Formula; Method; Remark; Unrelaxed work of separation [J/m²]
CaRh on amorphous HfO2; ML-r2SCAN meta-GGA; a learned potential made the glass; 2.7